These calculated values have been blurred a little, so none is exact

wurtzite GaN (space group P63mc), Be_Ga-V_N complex; approximate HSE06; energy of the +2/0 transition below the conduction band bottom 2.43 eV
monoclinic HfO2, Mg_Hf-Mg_Hf complex; approximate HSE06 (remark: the host may rearrange around Mg_Hf–Mg_Hf(0); the host may rearrange around Mg_Hf–Mg_Hf(-1)); E_C − ε(0/-1) 4.58 eV
α-Al2O3, C_Al-Mg_Al pair; approximate HSE06; E_C − ε(+2/+1) 7.72 eV
hexagonal La2O3, lanthanum vacancy beside germanium in place of one lanthanum atom; approximate HSE06 (remark: the host may rearrange around Ge_La–v_La(-4); Ge_La–v_La(-4) may not be converged; Ge_La–v_La can rearrange into a lower defect); E_C − ε(-2/-4) 1.65 eV